Estimates for ideal, clean interfaces

ML-estimated r2SCAN+rVV10 run on hexagonal Pd₂Ge(11-21) on a hexagonal V₂AlC(0001) substrate finished: work of separation per unit area = 4.3 J m⁻²
ML-estimated r2SCAN+rVV10 run on fcc Ag(100) on a tetragonal CdSnAs₂(100) substrate (remark: this method failed a lab check: work of separation) finished: work of separation per unit area = 1.07 J m⁻²
ML-estimated r2SCAN+rVV10 run on orthorhombic ZrGe₂(021) on a cubic InP(110) substrate (remark: this method failed a lab check: work of separation) finished: work of separation per unit area = 1.06 J m⁻²
ML-estimated r2SCAN+rVV10 run on tetragonal Mo₂B(001) on a cubic LaMg(110) substrate finished: work of separation per unit area = 2.98 J m⁻²